| formula | functional | unrelaxed work of separation [J/m²] |
|---|---|---|
| WSi2N4 monolayer/Ru(10-10) | ML-r²SCAN+rVV10 | 0.61 |
| GaSe monolayer/NiAl(110) | ML-r²SCAN+rVV10 | 0.32 |
| SnSe2 monolayer/Co(10-10) | ML-r²SCAN+rVV10 | 4.91 |
| monolayer HfSe2 on Nb(110) | ML-r²SCAN+rVV10 | 1.80 |
| antimonene monolayer/Zr(0001) | ML-r²SCAN+rVV10 | 2.39 |
| HfSe2 monolayer/Ta(111) | ML-r²SCAN+rVV10 | 1.89 |
| MoSSe monolayer (Se side down)/Mo(111) | ML-r²SCAN+rVV10 | 1.58 |
| BiOBr monolayer/Ti2CCl2 | ML-r²SCAN+rVV10 | 0.23 |